# A fitted model's guesses (not calculations)

ML-r²SCAN gives the (100) surface plane of orthorhombic GaNi (space group Cmcm) an electron work function of 4.55 eV.

ML-r²SCAN predicts that the (21-30) surface plane of trigonal Ga2Zn6AlZr3 (space group P3m1) has a surface energy σ of 1.62 J m⁻².

ML-DD-RSH-CAM predicts that a Cl atom occupying an O lattice site in monoclinic C2H8NO5P (space group P21/c) (remark: further charges may be stable) has an acceptor ionization energy (0/-) of 7.28 eV.

ML-r²SCAN predicts that amorphous Pt53W33Ca14 oxynitride with 38% N (remark: a learned potential made the glass) has a static relative permittivity of 16.1.

ML-r²SCAN gives CoTiF6 (space group Fm-3m) a formation energy from the elements of -3.17 eV per atom.

ML-r²SCAN gives the (102) surface plane of tetragonal GaK2BTe4 (space group I-4) a surface energy σ of 0.20 J m⁻².

ML-r2SCAN+rVV10 gives hexagonal Y2CS (space group P63/mmc) a shear elastic modulus of 81 GPa.

ML-DD-RSH-CAM with spin-orbit coupling gives K2Mg5CoH13 (space group C2) an estimated band gap Eg of 3.50 eV.

ML-r²SCAN predicts that triclinic Bi2Nd3BrO7 (space group P-1) (remark: without LO-TO splitting) has a highest optical phonon frequency at Γ of 634 cm-1.

ML-r2SCAN with hybrid band edges predicts that the interface between Al0.6Y0.4O1.5 and 3C-SiC (remark: a learned potential made the glass; this method failed a lab check) has a CBM of Al0.6Y0.4O1.5 relative to 3C-SiC of 2.78 eV.

ML-HSEsol gives TiSi (space group F-43m) (remark: without LO-TO splitting) a highest optical phonon frequency at Γ of 374 cm-1.

ML-r2SCAN+U predicts that Sr4FeMoO8 (space group C2/m) has a conduction-band effective mass of 1.49 mₑ.

ML-r2SCAN+rVV10 predicts that the (100) surface plane of tetragonal AlSr2O3Cl (space group I-4m2) has an ionization energy of 4.71 eV.

ML-r²SCAN predicts that melt-quenched amorphous Co0.68Fe0.32 (remark: a learned potential made the glass) has a density (d) of 8.45 g cm⁻³.

an ML model of a learned potential gives glassy tantalum silicon yttrium scandium oxynitride (Ta0.53Si0.33Y0.08Sc0.06O1.311N0.589) a mass per unit volume of 5.88 g cm⁻³.

ML-r2SCAN+rVV10 predicts that P63/mmc Ti2AlC(0001) on I-42d CuInSe2(103) (remark: this method failed a lab check) has an ideal work of separation of 3.32 J m⁻².